Figure 3. Structure of Ba$_3$GdO$_{12}$Ta$_3$, whose ML-estimated zero-frequency dielectric constant is 31.7.